Machine-learning estimates, not calculations

I4/mmm VNi3(101) on P213 CoSi(110); ML-estimated r2SCAN+rVV10; work of separation: 4.72 J/m²
VB (010)/Nb$_3$Sn (110) junction; ML-estimated r2SCAN+rVV10; work of separation: 5.22 J/m²
Nb$_5$N$_6$ (0001)/Zr$_2$Ni (110) junction; ML-estimated r2SCAN+rVV10; work of separation: 5 J/m²
Te (10$\bar{1}$0)/Hf$_2$N$_2$S (01$\bar{1}$1) junction; ML-estimated r2SCAN+rVV10; work of separation: 0.43 J/m²
Ti$_2$O (10$\bar{1}$0)/Ru$_7$B$_3$ (10$\bar{1}$0) junction; ML-estimated r2SCAN+rVV10; work of separation: 6.19 J/m²
R-3m PdCoO2(0001) on P6/mmm La10Si8O3(10-10); ML-estimated r2SCAN+rVV10; work of separation: 4.14 J/m²
IrO$_2$ (110)/Nd (0001) junction; ML-estimated r2SCAN+rVV10; work of separation: 5.18 J/m²
Zr$_3$Al$_3$C$_5$ (0001)/Nb$_4$O$_5$ (201) junction; ML-estimated r2SCAN+rVV10; work of separation: 3.08 J/m²
Ca(111) on VC(110) (rock salt structure); ML-estimated r2SCAN+rVV10 (remark: this method has passed no lab check, and failed one on pairs that react); work of separation: 3.17 J/m²
SrAl$_4$O$_7$ (001)/ScPtSb (110) junction; ML-estimated r2SCAN+rVV10; work of separation: 1.88 J/m²
Pb (111) on ZnWO$_4$ (010); ML-estimated r2SCAN+rVV10 (remark: this method failed a lab check: a work of adhesion's change between two substrates); work of separation: 0.47 J/m²
P213 PtAl(110) on P42/mnm SnO2(110); ML-estimated r2SCAN+rVV10 (remark: this method failed a lab check: work of separation); work of separation: 2.05 J/m²
HoTe (100)/MnAl (001) junction; ML-estimated r2SCAN+rVV10; work of separation: 1.95 J/m²
CuAu (001)/BiNbO$_4$ (010) junction; ML-estimated r2SCAN+rVV10 (remark: this method failed a lab check: work of separation); work of separation: 1.23 J/m²
P6/mmm YCo5(0001) on P41212 SiO2(101); ML-estimated r2SCAN+rVV10 (remark: this method failed a lab check: work of separation); work of separation: 2.74 J/m²
SmRh (111)/BaNb$_7$O$_9$ (001) junction; ML-estimated r2SCAN+rVV10; work of separation: 2.42 J/m²